Estimates for ideal, clean interfaces

Q: What does ML-r2SCAN+rVV10 give for a film of hexagonal YB2(11-20) on cubic HoTe(100)?
A: The work of separation W_sep is 1.56 J/m².